La2Mg2Al8Si7C11N6 (C2/m) was studied in ML-r2SCAN (remark: without LO-TO splitting), where its highest phonon wavenumber at q = 0 (without LO–TO splitting) equals 983 1/cm.
Within ML-r2SCAN, Ba3V2N5 (P21/c) (temperature: 300) is found to have a κL (avg., isotopically pure, 300 K, r2SCAN-BTE) of 1.8 W/(m K).
Within ML-r2SCAN, Sc2NiS (Cmcm) is found to have a direction-averaged coefficient of linear thermal expansion (CLTE) at 300 K of 12 10⁻⁶/K.
Fd-3m LaMg2(111) on Pnnm OsAs2(010) was studied in ML-r²SCAN+rVV10 with HSE06 band edges (remark: this method failed a lab check), where its ΦBn equals 0.2 eV.
Within an ML model of a learned potential, Si0.39Ta0.35La0.26O1.41N0.42 glass is found to have a mass per unit volume of 5.7 g/cm^3.
The (010) surface of Ac2SeS2 (Immm) (from the bulk band edges) was studied in ML-r2SCAN, where its ionisation energy equals 5.4 eV.
RhSn2 in contact with GaN (10-10) was studied in ML-r2SCAN, where its interface energy E_int equals 1.6 J/m^2.
The (101) surface of ZrV2 (I4/mmm) was studied in ML-PBEsol, where its work function φ equals 3.7 eV.
Within an ML model of the study of a defect (r²SCAN, against HSE06's band edges), interstitial sulfur (S_i) in Fe3HfO8 (Immm) (remark: further charges may be stable) is found to have a mid-gap defect formation energy in the most favourable chemical-potential limit of 1.7 eV.
Within ML-r²SCAN+rVV10 with HSE06 band edges, the Ir (001)/LiF (110) interface is found to have a ΦBn of 6.4 eV.
Ge11Sb14Se63S12 glass (at.%) was studied in ML-HSE06 (remark: a learned potential made the glass), where its predicted band gap excluding tail states equals 2.0 eV.
Within ML-r²SCAN+rVV10, InSbSe (Cm) (remark: without LO-TO splitting) is found to have a highest phonon wavenumber at q = 0 (without LO–TO splitting) of 208 1/cm.
Gadolinium on the magnesium site (GdMg) in γ-magnesium orthogermanate (at the defect's most favorable μ limit) was studied in ML-r²SCAN with HSE06 band edges (remark: further charges may be stable), where its defect formation energy at mid-gap equals 1.0 eV.
Within ML-r2SCAN, Ca2Au3In5 (Cmc21) is found to have a plasma frequency ωp of 4.0 eV.
Within ML-HSE06 + SOC, ZnTe/AlAs0.3125Sb0.6875 on GaSb(001) (remark: this method failed a lab check) is found to have an electron barrier from ZnTe into AlAs0.3125Sb0.6875 of -0.3 eV.
amorphous Ge41As11P9Te39 was studied in ML-r2SCAN (remark: a learned potential made the glass), where its ε(0) equals 28.
amorphous SiO2 with a Mg3Tl overlayer was studied in ML-r2SCAN (remark: a learned potential made the glass), where its work of adhesion Wad for rigid separation equals 0.8 J/m^2.
Within ML-r²SCAN+rVV10, amorphous Ti47Pd43Bi10 oxide (remark: a learned potential made the glass) is found to have a Young's modulus of elasticity of 88 GPa.
Within ML-r²SCAN+rVV10, SiO2–Al2O3–Y2O3 glass (67.5 mol% SiO2, 17.9 mol% Al2O3, 14.6 mol% Y2O3) (remark: a learned potential made the glass) is found to have a Young's modulus of elasticity of 90 GPa.
Interstitial oxygen (O_i) in LiBr·H2O (Cmcm) was studied in ML-r²SCAN with HSE06 band edges (remark: further charges may be stable), where its (0/+) charge transition level above the VBM equals 0.8 eV.
The (0001) surface of Rb3Ag2GaS4 (P63/mmc) (from the bulk band edges) was studied in ML-HSE06, where its ionisation energy equals 3.9 eV.
amorphous ZrO2 with a Fe3Ta overlayer, with 4.5 interfacial O atoms per nm² was studied in ML-r2SCAN (remark: a learned potential made the glass; this method failed a lab check), where its effective gate work function φm,eff equals 4.2 eV.
amorphous W44B43Al13 oxide was studied in ML-r2SCAN (remark: a learned potential made the glass), where its ε(0) equals 6.6.
NiMn2Ir3 (P21/m) was studied in ML-r2SCAN, where its ΔEf equals -0.3 eV atom⁻¹.